{"compound": "Cu5Sc3Bi2O10", "space_group": "No. 2", "method": "ML-HSE06", "estimated band gap [eV]": 2.70}
{"compound": "Sc2Se3 (scandium(III) selenide)", "space_group": "No. 70", "system": "substitutional rubidium on the scandium site", "method": "an ML model of the study of a defect (r2SCAN, against HSE06's band edges)", "remark": "further charges may be stable", "ΔHf of the defect at EF = E_VBM + Eg/2 in its most favorable growth limit [eV]": 2.77}
{"compound": "Ta (tantalum)", "space_group": "No. 229", "system": "dilute limit of Zr doping", "method": "ML-r2SCAN", "solution energy referenced to the solute's elemental chemical potential [eV]": 0.67}
{"compound": "Mn3HF5", "space_group": "Cmmm", "method": "ML-r2SCAN+U", "remark": "without LO-TO splitting", "maximum zone-center phonon frequency (no LO-TO splitting) [cm^-1]": 1273}
{"compound": "amorphous Ti39Ba31Si30 oxide", "method": "ML-r2SCAN", "remark": "a learned potential made the glass", "total dielectric constant (electronic + ionic)": 13.2}
{"compound": "a-HfO2 with a Pt3La overlayer, with 2 interfacial O atoms per nm²", "method": "ML-r2SCAN", "remark": "a learned potential made the glass; this method failed a lab check", "effective work function (EWF) [eV]": 4.53}
{"compound": "amorphous 57.5Ta2O5–42.5SiO2 (mol%)", "method": "ML-r2SCAN+rVV10", "remark": "a learned potential made the glass", "Young's modulus [GPa]": 82}
{"compound": "Pt2SnSb", "space_group": "No. 63", "method": "ML-r2SCAN", "formation energy [eV atom⁻¹]": -0.48}